Surrogate-model predictions

{"compound": "cubic ZrCoBi(110) on cubic CuCl(110)", "method": "ML-r2SCAN+rVV10", "work of separation [J/m²]": 1.25}
{"compound": "cubic Nb(110) on cubic Pt(110)", "method": "ML-r2SCAN+rVV10", "work of separation [J/m²]": 5.57}
{"compound": "TaN(10-11) [P-6m2] on orthorhombic Ni₂Si(100)", "method": "ML-r2SCAN+rVV10", "work of separation [J/m²]": 4.52}
{"compound": "hexagonal Ta₃AlC₂(0001) on rhombohedral RbDyS₂(0001)", "method": "ML-r2SCAN+rVV10", "remark": "this method failed a lab check: work of separation", "work of separation [J/m²]": 0.35}
{"compound": "orthorhombic W₂C(101) on hexagonal LaSeF(0001)", "method": "ML-r2SCAN+rVV10", "remark": "this method failed a lab check: work of separation", "work of separation [J/m²]": 1.38}
{"compound": "cubic NaBr(100) on cubic TbNiSb(100)", "method": "ML-r2SCAN+rVV10", "work of separation [J/m²]": 0.5}
{"compound": "tetragonal Cu₂CdGeTe₄(001) on tetragonal Ba₂CaWO₆(110)", "method": "ML-r2SCAN+rVV10", "work of separation [J/m²]": 1.01}
{"compound": "hexagonal Cr₂AlC(0001) on cubic Fe(110)", "method": "ML-r2SCAN+rVV10", "work of separation [J/m²]": 5.73}
{"compound": "Pnma NiSi(111) on Pm-3m YbIn(110)", "method": "ML-r2SCAN+rVV10", "work of separation [J/m²]": 2.67}
{"compound": "Fddd TiSi2(111) on P21/c Ba2TiO4(001)", "method": "ML-r2SCAN+rVV10", "remark": "this method failed a lab check: work of separation", "work of separation [J/m²]": 1.04}
{"compound": "tetragonal Pt₂Si(112) on orthorhombic SrBi₂Ta₂O₉(100)", "method": "ML-r2SCAN+rVV10", "remark": "this method failed a lab check: work of separation", "work of separation [J/m²]": 1.37}
{"compound": "rhombohedral Pt₂Te₃(0001) on orthorhombic Zr₃AlN(001)", "method": "ML-r2SCAN+rVV10", "work of separation [J/m²]": 1.73}
{"compound": "cubic Cu(100) on orthorhombic SrSn(111)", "method": "ML-r2SCAN+rVV10", "work of separation [J/m²]": 1.83}
{"compound": "cubic Cr(111) on cubic ZrIr₃(111)", "method": "ML-r2SCAN+rVV10", "work of separation [J/m²]": 4.38}
{"compound": "tetragonal VNi₃(101) on cubic Pd(100)", "method": "ML-r2SCAN+rVV10", "work of separation [J/m²]": 5.08}
{"compound": "Ce(001)/Mo₂N(100) (anti-anatase structure) interface", "method": "ML-r2SCAN+rVV10", "remark": "this method has passed no lab check, and failed one on pairs that react", "work of separation [J/m²]": 3.24}
{"compound": "Fm-3m NbC(100) on P6/mmm YCu5(0001)", "method": "ML-r2SCAN+rVV10", "work of separation [J/m²]": 2.51}
{"compound": "cubic Rh(111) on monoclinic Gd₃BiO₃(20-1)", "method": "ML-r2SCAN+rVV10", "remark": "this method failed a lab check: work of separation", "work of separation [J/m²]": 3.2}
{"compound": "W(110)/Mo₂B(101) (CuAl2 structure) interface", "method": "ML-r2SCAN+rVV10", "remark": "this method has passed no lab check, and failed one on pairs that react", "work of separation [J/m²]": 5.31}
{"compound": "cubic CuAu₃(110) on tetragonal WSi₂(110)", "method": "ML-r2SCAN+rVV10", "work of separation [J/m²]": 2.96}
{"compound": "Pm-3m FeNi3(110) on P-6m2 WN(10-10)", "method": "ML-r2SCAN+rVV10", "work of separation [J/m²]": 3.02}
{"compound": "Pm-3m SrTiO3(110) on Pnma Sb2Se3(101)", "method": "ML-r2SCAN+rVV10", "work of separation [J/m²]": 0.54}
{"compound": "cubic MgAg(110) on cubic RuSi(100)", "method": "ML-r2SCAN+rVV10", "remark": "this method failed a lab check: work of separation", "work of separation [J/m²]": 2.63}
{"compound": "tetragonal AgGaSe₂(101) on trigonal SnSe₂(0001)", "method": "ML-r2SCAN+rVV10", "work of separation [J/m²]": 0.27}